Machine-learning estimates, not calculations

Q: What does ML-predicted r2SCAN+rVV10 give for an orthorhombic HfSi (001)/tetragonal BaWO$_{4}$ (101) junction (remark: this method failed a lab check: work of separation)?
A: The work of separation per unit area is 1 J m-2.

Task: estimate the ML-predicted r2SCAN+rVV10 result for a tetragonal Ta$_{2}$Se (001)/tetragonal KAlF$_{4}$ (001) junction (remark: this method failed a lab check: work of separation).
Answer: work of separation per unit area 0.1 J m-2

Task: estimate the ML-predicted r2SCAN+rVV10 result for R-3 BiI3(01-12) on P21/m In6S7(100).
Answer: work of separation per unit area 0.5 J m-2

Task: estimate the ML-predicted r2SCAN+rVV10 result for Pm-3m NbRh3(100) on Cmcm TaB(111).
Answer: work of separation per unit area 5.4 J m-2